ML estimates for known or invented materials (not first-principles results):

We ran ML-DFT (r2SCAN) on monoclinic Ba2Sb2O5 [P21/c, monoclinic] (remark: without LO-TO splitting) and found that its highest-frequency Γ mode without LO–TO splitting is 672 cm^-1.
We ran ML-r2SCAN+rVV10 on tetragonal Cs2HgSiTe4 [I-42m, tetragonal] (remark: without LO-TO splitting) and found that its highest-frequency Γ mode without LO–TO splitting is 342 cm^-1.
We ran ML-r2SCAN+rVV10 on monoclinic Mn2TiS6 [C2/m, monoclinic] (remark: without LO-TO splitting) and found that its highest-frequency Γ mode without LO–TO splitting is 382 cm^-1.
When triclinic Ba2ZnB6O12 [P-1, triclinic] is calculated with ML-DFT (r2SCAN) (remark: without LO-TO splitting), the highest-frequency Γ mode without LO–TO splitting is 1566 cm^-1.
When cubic Ba16O15Te [Im-3m, cubic] is calculated with ML-DFT (r2SCAN) (remark: without LO-TO splitting), the highest-frequency Γ mode without LO–TO splitting is 394 cm^-1.
We ran ML-DFT (r2SCAN) on orthorhombic MnAm2N3 [Immm, orthorhombic] (remark: without LO-TO splitting) and found that its highest-frequency Γ mode without LO–TO splitting is 561 cm^-1.
We ran ML-DFT (r2SCAN) on hexagonal NiFe7 [P-6m2, hexagonal] (remark: without LO-TO splitting) and found that its highest-frequency Γ mode without LO–TO splitting is 295 cm^-1.
When trigonal BaMg2P2 [P-3m1, trigonal] is calculated with ML-DFT (r2SCAN) (remark: without LO-TO splitting), the highest-frequency Γ mode without LO–TO splitting is 313 cm^-1.